At the ML-DFT (r2SCAN) level, tetragonal Li2CaSiS4 in No. 121 (remark: without LO-TO splitting) shows a maximum zone-center phonon frequency (no LO-TO splitting) of 515 1/cm. At the ML-DFT (r2SCAN) level, orthorhombic KZr2N3 in No. 36 (remark: without LO-TO splitting) shows a maximum zone-center phonon frequency (no LO-TO splitting) of 786 1/cm.